Values estimated by a neural network for known or invented materials (not calculations)

trigonal GaPO₄ (10-10)/rhombohedral RbNdS₂ (10-14) heterostructure by ML-r2SCAN+rVV10 with HSE06 band edges (remark: 4f levels left out) -> valence offset (film less substrate) -4.07 eV
Rh₃AuO₄F₄ (P-1), absolute temperature 300 K by ML-r2SCAN+rVV10 -> isotopically pure lattice thermal conductivity 19.0 W/(m K)